ML estimates for materials that may not exist:

a-Ge<sub>0.26</sub>Sb<sub>0.09</sub>Te<sub>0.65</sub> | ML-r2SCAN+rVV10 (remark: a learned potential made the glass) | density: 5.57 g/cm³
a-La<sub>0.48</sub>Zr<sub>0.26</sub>Nb<sub>0.19</sub>Ge<sub>0.07</sub>O<sub>1.86</sub> | ML-r2SCAN+rVV10 (remark: a learned potential made the glass) | density: 5.69 g/cm³
amorphous Ni<sub>0.62</sub>Mn<sub>0.21</sub>Zr<sub>0.1</sub>Nb<sub>0.07</sub> alloy | ML-r²SCAN (remark: a learned potential made the glass) | density: 8.14 g/cm³
amorphous Ti<sub>0.58</sub>Ta<sub>0.31</sub>Al<sub>0.11</sub> alloy | ML-r²SCAN (remark: a learned potential made the glass) | density: 8.25 g/cm³
amorphous Y<sub>0.65</sub>Cu<sub>0.2</sub>Ti<sub>0.15</sub> alloy | ML-r²SCAN (remark: a learned potential made the glass) | density: 4.94 g/cm³
amorphous Fe<sub>0.4</sub>Co<sub>0.24</sub>B<sub>0.36</sub> alloy | ML-r²SCAN (remark: a learned potential made the glass) | density: 7.33 g/cm³
amorphous Sb34W10S39Te17 | ML-r2SCAN+rVV10 (remark: a learned potential made the glass) | density: 5.03 g/cm³
amorphous hafnium silicon oxynitride (Si/(Hf+Si) = 0.19, N/(N+O) = 0.48) | ML-r2SCAN+rVV10 (remark: a learned potential made the glass) | density: 8.87 g/cm³
amorphous B71Mg15Co8Hf6 oxide | ML-r2SCAN+rVV10 (remark: a learned potential made the glass) | density: 2.90 g/cm³
a-Ge<sub>0.54</sub>Hf<sub>0.41</sub>Sr<sub>0.05</sub>O<sub>1.95</sub> | ML-r2SCAN+rVV10 (remark: a learned potential made the glass) | density: 6.17 g/cm³
a-In<sub>0.69</sub>P<sub>0.28</sub>W<sub>0.03</sub>O<sub>1.82</sub> | ML-r2SCAN+rVV10 (remark: a learned potential made the glass) | density: 5.67 g/cm³
amorphous silicon aluminum oxynitride (Al/(Si+Al) = 0.45, N/(N+O) = 0.36) | ML-r2SCAN+rVV10 (remark: a learned potential made the glass) | density: 2.89 g/cm³
amorphous Ba74Ir26 oxide | ML-r2SCAN+rVV10 (remark: a learned potential made the glass) | density: 6.25 g/cm³
a-B<sub>0.75</sub>Si<sub>0.22</sub>Mg<sub>0.03</sub>O<sub>1.59</sub> | ML-r2SCAN+rVV10 (remark: a learned potential made the glass) | density: 2.05 g/cm³
amorphous Ni64Si23Ti13 oxide | ML-r2SCAN+rVV10 (remark: a learned potential made the glass) | density: 4.29 g/cm³
a-Ti<sub>0.71</sub>La<sub>0.18</sub>Nb<sub>0.11</sub>O<sub>1.97</sub> | ML-r2SCAN+rVV10 (remark: a learned potential made the glass) | density: 4.58 g/cm³
amorphous Co<sub>0.76</sub>Ga<sub>0.16</sub>Ni<sub>0.08</sub> alloy | ML-r²SCAN (remark: a learned potential made the glass) | density: 8.76 g/cm³
amorphous Hf86Al14 oxynitride with 25% N | ML-r2SCAN+rVV10 (remark: a learned potential made the glass) | density: 9.17 g/cm³
a-Al<sub>0.53</sub>Mg<sub>0.3</sub>W<sub>0.13</sub>Hf<sub>0.04</sub>O<sub>1.56</sub> | ML-r2SCAN+rVV10 (remark: a learned potential made the glass) | density: 4.30 g/cm³
amorphous Mg<sub>0.71</sub>Al<sub>0.11</sub>B<sub>0.18</sub> alloy | ML-r²SCAN (remark: a learned potential made the glass) | density: 2.18 g/cm³
a-Zn<sub>0.39</sub>Sn<sub>0.24</sub>In<sub>0.19</sub>Y<sub>0.18</sub>O<sub>1.43</sub> | ML-r2SCAN+rVV10 (remark: a learned potential made the glass) | density: 6.11 g/cm³
amorphous P8Ge13As6Sn73 | ML-r2SCAN+rVV10 (remark: a learned potential made the glass) | density: 5.85 g/cm³
amorphous Al49Zr34Ta17 oxide | ML-r2SCAN+rVV10 (remark: a learned potential made the glass) | density: 5.15 g/cm³
a-Li<sub>0.19</sub>Sb<sub>0.21</sub>Te<sub>0.6</sub> | ML-r2SCAN+rVV10 (remark: a learned potential made the glass) | density: 5.47 g/cm³